Calculated results with some random noise added

At the approximate HSE06 hybrid DFT level, a substitutional F impurity at the O site neighboring a substitutional La impurity at the Hf site in m-hafnia (remark: the host may rearrange around F_O–La_Hf(+2); the host may rearrange around La_Hf(+1)) shows a binding energy (positive if they attract) (F_O(+1) + La_Hf(+1) → F_O–La_Hf(+2)) of -0.58 eV.
According to approximate HSE06 hybrid DFT, a substitutional C dopant neighboring a Na interstitial defect in diamond cubic silicon (Fd-3m, #227) has a binding energy (positive if they attract) (Fermi level at the valence band's top) of -0.29 eV.
At the approximate HSE06 hybrid DFT level, a substitutional F impurity at the O site neighboring a substitutional Mg impurity at the In site in cubic indium(III) oxide shows a binding energy (positive if they attract) (F_O(+1) + Mg_In(0) → F_O–Mg_In(+1)) of 0.45 eV.
According to approximate HSE06 hybrid DFT, a substitutional Sr impurity at the Zr site neighboring a substitutional Ti impurity at the Zr site in monoclinic zirconium dioxide (remark: the host may rearrange around Sr_Zr–Ti_Zr(0); the host may rearrange around Sr_Zr(0)) has a binding energy (positive if they attract) (Sr_Zr(0) + Ti_Zr(0) → Sr_Zr–Ti_Zr(0)) of 1.09 eV.
At the approximate HSE06 hybrid DFT level, a substitutional C impurity at the B site neighboring a substitutional C impurity at the N site in h-boron nitride (P6_3/mmc, #194) shows a binding energy (positive if they attract) (between neutral defects) of 4.31 eV.
At the approximate HSE06 hybrid DFT level, a substitutional B impurity at the Si site neighboring C on the Si site in zinc-blende silicon carbide shows a binding energy (positive if they attract) (Fermi level at mid-gap) of -0.2 eV.
According to approximate HSE06 hybrid DFT, a substitutional Mg dopant neighboring a H interstitial defect in diamond (carbon) has a binding energy (positive if they attract) (Mg_C(-1) + H_i(0) → Mg_C–H_i(-1)) of 3.78 eV.
According to approximate HSE06 hybrid DFT, a substitutional Ga impurity at the Ge site neighboring a substitutional N impurity at the O site in rutile germania (remark: Ga_Ge–N_O(+3) has rearranged away from the named sites; the host may rearrange around N_O(+4)) has a binding energy (positive if they attract) (Ga_Ge(-1) + N_O(+4) → Ga_Ge–N_O(+3)) of 2.4 eV.
According to approximate HSE06 hybrid DFT, S on P's site next to interstitial H in zinc-blende InP (F-43m) has a binding energy (positive if they attract) (Fermi level at the valence band's top) of -0.17 eV.
According to approximate HSE06 hybrid DFT, a substitutional C impurity at the Si site neighboring the Si vacancy in alpha-quartz silicon dioxide (remark: C_Si–v_Si(-2) has rearranged away from the named sites; the host may rearrange around C_Si–v_Si(-2); C_Si–v_Si(-2) may not be converged; C_Si–v_Si can rearrange into a lower defect; the host may rearrange around v_Si(-2)) has a binding energy (positive if they attract) (C_Si(0) + v_Si(-2) → C_Si–v_Si(-2)) of 1.46 eV.
At the approximate HSE06 hybrid DFT level, a substitutional O impurity at the N site neighboring an O interstitial defect in β-silicon nitride (remark: the host may rearrange around O_N(-3); some electrons of O_N(-3) may be the host's own; the host may rearrange around O_i(-2)) shows a binding energy (positive if they attract) (Fermi level at the conduction band's bottom) of -1.01 eV.
According to approximate HSE06 hybrid DFT, a substitutional F impurity at the O site neighboring a substitutional Na impurity at the Sr site in tetragonal STO (remark: sensitive to the host's soft mode; the perfect host can distort, which the reference lacks) has a binding energy (positive if they attract) (between neutral defects) of 3.24 eV.
At the approximate HSE06 hybrid DFT level, a substitutional C impurity at the Si site neighboring a substitutional P impurity at the Si site in zinc-blende Si0.5Ge0.5 (long-range-ordered alloy) (remark: C_Si–P_Si(+1) can rearrange into a lower defect; C_Si(0) can rearrange into a lower defect; P_Si(+1) can rearrange into a lower defect) shows a binding energy (positive if they attract) (C_Si(0) + P_Si(+1) → C_Si–P_Si(+1)) of -0.01 eV.
According to approximate HSE06 hybrid DFT, Sn on Ga's site next to a vacancy of As in zinc-blende GaAs (F-43m) (remark: Sn_Ga–v_As can rearrange into a lower defect; v_As can rearrange into a lower defect) has a binding energy (positive if they attract) (Sn_Ga(+1) + v_As(-1) → Sn_Ga–v_As(0)) of 1.09 eV.
At the approximate HSE06 hybrid DFT level, a substitutional Ga impurity at the Al site neighboring a native O interstitial in alpha-aluminum oxide (R-3c, #167) shows a binding energy (positive if they attract) (Ga_Al(0) + O_i(+1) → Ga_Al–O_i(+1)) of -0.17 eV.
According to approximate HSE06 hybrid DFT, Si on Y's site next to a vacancy of O in cubic Y2O3 (Ia-3) has a binding energy (positive if they attract) (Si_Y(+1) + v_O(+2) → Si_Y–v_O(+3)) of 0.8 eV.
At the approximate HSE06 hybrid DFT level, a substitutional C impurity at the O site neighboring a substitutional Cl impurity at the O site in β-gallium(III) oxide (C2/m, #12) shows a binding energy (positive if they attract) (C_O(0) + Cl_O(+1) → C_O–Cl_O(+1)) of 0.17 eV.
At the approximate HSE06 hybrid DFT level, a substitutional Si impurity at the As site neighboring the As vacancy in cubic boron arsenide (F-43m, #216) (remark: Si_As–v_As(0) can rearrange into a lower defect; v_As(0) can rearrange into a lower defect) shows a binding energy (positive if they attract) (Fermi level at mid-gap) of 0.62 eV.
According to approximate HSE06 hybrid DFT, a substitutional Sn impurity at the In site neighboring a H interstitial defect in CuAu-I ordered In0.5Ga0.5As (P-4m2, #115) (long-range-ordered alloy) has a binding energy (positive if they attract) (between neutral defects) of 0.33 eV.
At the approximate HSE06 hybrid DFT level, C on Ge's site next to In on Ge's site in diamond-cubic Ge (Fd-3m) shows a binding energy (positive if they attract) (Fermi level at the conduction band's bottom) of 0.19 eV.
According to approximate HSE06 hybrid DFT, a substitutional In impurity at the Ga site neighboring a native Ga interstitial in α-gallium(III) nitride has a binding energy (positive if they attract) (between neutral defects) of -0.48 eV.
According to approximate HSE06 hybrid DFT, a substitutional C impurity at the S site neighboring a substitutional N impurity at the S site in 2H-molybdenum disulphide has a binding energy (positive if they attract) (between neutral defects) of 0.67 eV.
At the approximate HSE06 hybrid DFT level, a substitutional Si impurity at the Ga site neighboring a native O interstitial in IGZO (P2/m, #10) (long-range-ordered alloy) shows a binding energy (positive if they attract) (Si_Ga(+1) + O_i(-2) → Si_Ga–O_i(-1)) of 1.34 eV.
According to approximate HSE06 hybrid DFT, a substitutional Ge impurity at the La site neighboring a native O interstitial in A-lanthana has a binding energy (positive if they attract) (Ge_La(+1) + O_i(0) → Ge_La–O_i(+1)) of 0.13 eV.